A fitted model's guesses for known or invented materials (not calculations).

crystal & symmetry & case & method & conduction band minimum below the vacuum level [eV] \\
\hline
lithium magnesium rhodium fluoride LiMg$_2$RhF$_8$ & P$\bar{4}$2$_1$m, No. 113 & (101) surface, from the bulk band edges & ML-DFT-r2SCAN & 4.77 \\